Mg3IrAu [Cmcm] / ML-DFT-r2SCAN / spectral position of the reflectivity minimum: 493 nm
BaVNi2Sn3Rh3 [P4/mmm] / ML-DFT-r2SCAN / spectral position of the reflectivity minimum: 483 nm
La5Pa3I [P6_3/mcm] / ML-DFT-r2SCAN / spectral position of the reflectivity minimum: 548 nm
Mg7Ge16Ir8Au [P63mc] / ML-DFT-r2SCAN / spectral position of the reflectivity minimum: 544 nm
Ca3Ag2Zn2 [Cmmm] / ML-DFT-r2SCAN / spectral position of the reflectivity minimum: 558 nm
Sc8Sn4Te3S [P-1] / ML-DFT-r2SCAN / spectral position of the reflectivity minimum: 509 nm
Ta3Si5 [Cmcm] / ML-DFT-r2SCAN / spectral position of the reflectivity minimum: 578 nm
Y4ZnSi3 [Pmm2] / ML-DFT-r2SCAN / spectral position of the reflectivity minimum: 617 nm
Ca2AgAu [Pmc2_1] / ML-DFT-r2SCAN / spectral position of the reflectivity minimum: 597 nm
La5Sn3I [P6_3/mcm] / ML-DFT-r2SCAN / spectral position of the reflectivity minimum: 586 nm
Ca9Y3S4O8 [P4_2/mmc] / ML-r2SCAN+rVV10 / spectral position of the reflectivity minimum: 614 nm
MgZn2 [Pa-3] / ML-DFT-r2SCAN / spectral position of the reflectivity minimum: 613 nm
ZrSbF6 [Fm-3m] / ML-DFT-r2SCAN / spectral position of the reflectivity minimum: 594 nm
Sb3Se2 [C2/m] / ML-r2SCAN+rVV10 / spectral position of the reflectivity minimum: 609 nm
IrSe2 [P-3m1] / ML-r2SCAN+rVV10 / spectral position of the reflectivity minimum: 688 nm
ThAl4Ga [C2/c] / ML-DFT-r2SCAN / spectral position of the reflectivity minimum: 514 nm
Ti8CoPRh24 [Im-3m] / ML-DFT-r2SCAN / spectral position of the reflectivity minimum: 604 nm
BaNiAuSi2 [I-4m2] / ML-DFT-r2SCAN / spectral position of the reflectivity minimum: 572 nm
CaSrZn [I4mm] / ML-DFT-r2SCAN / spectral position of the reflectivity minimum: 441 nm
Ba2Pd4AuP3 [P-4m2] / ML-DFT-r2SCAN / spectral position of the reflectivity minimum: 517 nm
Fe6Co3SiNi2Rh4 [F-43m] / ML-DFT-r2SCAN / spectral position of the reflectivity minimum: 513 nm
Sr2HfPd3Te4 [P-4m2] / ML-DFT-r2SCAN / spectral position of the reflectivity minimum: 548 nm
La42Al2Co8Cu7Sn14 [P2_1/c] / ML-DFT-r2SCAN / spectral position of the reflectivity minimum: 501 nm
Zr2CoTi [Pmn2_1] / ML-DFT-r2SCAN / spectral position of the reflectivity minimum: 476 nm